Compound	Functional	Band offset VBM(KCl) − VBM(TiO<sub>2</sub>) [eV]
potassium chloride (100) [Fm-3m]/titanium dioxide (101) [P4<sub>2</sub>/mnm] stack	ML-r2SCAN+rVV10 with HSE06 band edges	-0.78